Rough figures, taken from calculations and perturbed at random

anatase O₂Ti (I4₁/amd, #141), Hᵢ–Va_{O} center by approximate HSE06 hybrid DFT (remark: the atom fills the vacancy) → ε(3+/+) − E_v 2.89 eV
HfO2 (Pca21), Ti on Hf's site next to Zr on Hf's site by approximate HSE06 hybrid DFT → ε(0/-) − E_v 3.78 eV
monoclinic O₂Zr, Ta_{Zr}–La_{Zr} center by approximate HSE06 hybrid DFT → ε(0/-) − E_v 5.41 eV
α-Al₂O₃ (R3̄c, #167), Cuᵢ–Mg_{Al} center by approximate HSE06 hybrid DFT (remark: the host may rearrange around Mg_Al–Cu_i(-2); Mg_Al–Cu_i can rearrange into a lower defect) → ε(0/2-) − E_v 7.51 eV
4H-CSi (P6₃mc, #186), Si_{C} center by approximate HSE06 hybrid DFT → ε(+/0) − E_v 0.31 eV
beta-Ga2O3 (C2/m), Be on Ga's site next to Li on Ga's site by approximate HSE06 hybrid DFT → ε(2-/3-) − E_v 2.15 eV
HfSiO4 (I41/amd), vacancy of O next to a vacancy of Si by approximate HSE06 hybrid DFT (remark: v_O–v_Si(+2) can rearrange into a lower defect; the host may rearrange around v_O–v_Si(+2); the host may rearrange around v_O–v_Si(+1); v_O–v_Si can rearrange into a lower defect) → ε(2+/+) − E_v 1.74 eV
rhombohedral LaAlO3 (R-3c), Sr on La's site next to interstitial H by approximate HSE06 hybrid DFT → ε(+/0) − E_v -0.23 eV
wurtzite AlN (P63mc), C on N's site next to Li on Al's site by approximate HSE06 hybrid DFT (remark: C_N–Li_Al(+5) can rearrange into a lower defect; C_N–Li_Al(+5) may not be converged; C_N–Li_Al(+4) can rearrange into a lower defect; C_N–Li_Al(+4) may not be converged; C_N–Li_Al can rearrange into a lower defect) → ε(5+/4+) − E_v -0.1 eV
cubic In₂O₃, Va_{O}–Ti_{In} center by approximate HSE06 hybrid DFT → ε(3+/+) − E_v 2.16 eV
h-BN (P63/mmc), Be on B's site next to interstitial H by approximate HSE06 hybrid DFT → ε(0/2-) − E_v 3.83 eV
zincblende GaP (F4̄3m, #216), Va_{Ga}–Zn_{Ga} center by approximate HSE06 hybrid DFT (remark: the host may rearrange around Zn_Ga–v_Ga(-2); Zn_Ga–v_Ga can rearrange into a lower defect) → ε(2-/3-) − E_v 0.9 eV
α-quartz GeO₂ (P3₁21, #152), F_{O}–Al_{Ge} center by approximate HSE06 hybrid DFT (remark: Al_Ge–F_O(-2) is lower with its parts further apart) → ε(0/2-) − E_v 5.82 eV
sinoite (N₂OSi₂), Hᵢ–Va_{Si} center by approximate HSE06 hybrid DFT (remark: v_Si–H_i(-3) may not be converged) → ε(2-/3-) − E_v 3.38 eV
hexagonal GaN, Va_{Ga} center by approximate HSE06 hybrid DFT → ε(2-/3-) − E_v 2.14 eV
cubic O₃Y₂, Si_{Y} center by approximate HSE06 hybrid DFT → ε(+/-) − E_v 4.43 eV
α-quartz O₂Si (P3₂21, #154), N_{O}–Al_{Si} center by approximate HSE06 hybrid DFT → ε(+/0) − E_v 1.83 eV
fluorite CaF₂, O_{F}–Na_{Ca} center by approximate HSE06 hybrid DFT (remark: the host may rearrange around Na_Ca–O_F(0)) → ε(0/-) − E_v 2.84 eV
rocksalt MgO, Na_{Mg}–Li_{Mg} center by approximate HSE06 hybrid DFT → ε(-/2-) − E_v 1.17 eV
HfZrO4 (Pc), Sc on Hf's site next to Sr on Hf's site, an ordered alloy by approximate HSE06 hybrid DFT (remark: the host may rearrange around Sc_Hf–Sr_Hf(+1)) → ε(+/0) − E_v 0.29 eV
diamond-cubic Ge (Fd3̄m, #227), Va_{Ge}–N_{Ge} center by approximate HSE06 hybrid DFT → ε(-/2-) − E_v 0.73 eV
beta-N₄Si₃, C_{Si} center by approximate HSE06 hybrid DFT → ε(0/2-) − E_v 4.7 eV
Cu2O (Pn-3m), Cl on O's site next to a vacancy of Cu by approximate HSE06 hybrid DFT → ε(0/-) − E_v 2.4 eV
cubic diamond (C), P_{C}–P_{C} center by approximate HSE06 hybrid DFT (remark: P_C–P_C(0) has rearranged away from the named sites; the host may rearrange around P_C–P_C(0); P_C–P_C(-1) has rearranged away from the named sites; the host may rearrange around P_C–P_C(-1)) → ε(0/-) − E_v 4.19 eV
zincblende GeSi, P_{Ge}–C_{Si} center, ordered alloy structure by approximate HSE06 hybrid DFT (remark: C_Si–P_Ge(0) can rearrange into a lower defect; C_Si–P_Ge(-1) can rearrange into a lower defect) → ε(0/-) − E_v 1.01 eV
cassiterite (O₂Sn), Zn_{Sn}–Sb_{Sn} center by approximate HSE06 hybrid DFT → ε(+/0) − E_v 0.66 eV
zincblende GaSb (F4̄3m, #216), Hᵢ–Va_{Sb} center by approximate HSE06 hybrid DFT (remark: v_Sb–H_i(-1) can rearrange into a lower defect; v_Sb–H_i can rearrange into a lower defect) → ε(0/-) − E_v 0.68 eV
A-La₂O₃, N_{O}–Al_{La} center by approximate HSE06 hybrid DFT → ε(2+/-) − E_v 2.44 eV